Machine-learning estimates, not calculations

With surrogate r2SCAN+rVV10, we obtain for Fm-3m YH2(111) on P21/m PbTi3O7(001) (remark: this method failed a lab check: work of separation) a work of separation of 2.28 J/m².
Calculations on Os(0001) on a BaO(001) substrate with surrogate r2SCAN+rVV10 (remark: this method failed a lab check: a work of adhesion's change between two substrates) yield a work of separation of 0.86 J/m².
With surrogate r2SCAN+rVV10, we obtain for the CoGe(001)/tetragonal PbTiO₃(100) interface (remark: this method failed a lab check: work of separation) a work of separation of 1.9 J/m².
Calculations on P-6m2 NbN(10-10) on Cmc21 Al4CO4(010) with surrogate r2SCAN+rVV10 (remark: this method failed a lab check: work of separation) yield a work of separation of 1.24 J/m².
With surrogate r2SCAN+rVV10, we obtain for P63mc CdSe(0001)A on F-43m ZnTe(111)A a work of separation of 0.81 J/m².
With surrogate r2SCAN+rVV10, we obtain for the LaPt₂(100)/MoN(101̄0) interface a work of separation of 2.87 J/m².
With surrogate r2SCAN+rVV10, we obtain for Pm-3m MgPd(100) on R-3m Ti8C5(01-12) a work of separation of 3.83 J/m².
With surrogate r2SCAN+rVV10, we obtain for Cr(110) on a Ti-ended Ti₂SnC(0001) substrate (remark: this method has passed no lab check, and failed one on pairs that react) a work of separation of 4.47 J/m².